Estimates, from a fitted model

Columns: ML-estimated formation enthalpy [eV/atom]; ML-estimated elastic modulus E [GPa]; ML-estimated bulk modulus [GPa]; ML-estimated Debye temperature θ_D [K]
SmIO | -2.99 56 38.2 202
Bi$_2$Se$_{0.67}$Te$_{2.33}$ (R$\bar{3}$m) | -0.19 48.7 37.4 165
Hg2In | -0.07 18.7 42.3 90.0
Li$_9$Dy$_3$TmSb$_6$P | -0.94 85 48.6 303
Y$_3$NbSi$_6$Br$_{10}$O$_{14}$ | -2.60 41.2 24.0 239
BaCeSe3 | -2.12 55 48.6 200
S$_2$Au | -0.02 45.3 34.5 194
Sr2CN2Cl | -1.48 47.8 50 264
Fe$_3$C$_{14}$ | 0.26 295 186 799
K$_2$NdBr$_5$ | -2.16 22.4 17.0 155
NaH$_2$ClO$_3$ | -0.71 27.7 21.2 308
lithium tetrafluoroaluminate | -3.72 117 77 602
Li3PrF6 (C2/c) | -3.67 93 68 448
TlHg3P2Cl3 | -0.57 31.7 30.9 138
TiZn$_9$S$_6$O$_{29}$ | -1.78 80 65 409
CuGaPt$_2$ | -0.50 208 208 303
cesium selenide | -1.32 15.3 13.8 114
ZrAlPt2 | -1.10 96 187 198
Sm$_7$BV$_2$O$_{17}$ | -3.45 152 126 407
H4AsO4F | -1.27 36.1 25.1 337
Cs$_2$NaYIn$_2$Br$_{12}$ | -1.62 15.2 12.0 123
CsNi10 | 0.01 141 115 333
Hf$_3$Zn$_4$Ge$_9$O$_{28}$ | -2.31 138 137 432
LiMgF3 | -3.63 125 85 634
Sb$_2$SeO$_6$ | -1.30 96 65 332
Ca$_3$AsClO$_4$ | -2.78 76 59 374
EuSe$_3$ | -1.23 52 38.7 191
potassium metatitanate (C2/c) | -2.68 60 51 362
KSb$_3$ | -0.23 23.7 15.8 157
Nd4Na2O7 | -3.23 128 99 376
RbBe3Si3Ag9Se14 | -0.50 43.5 47.9 191
BaHgF4 | -2.86 46.6 61 206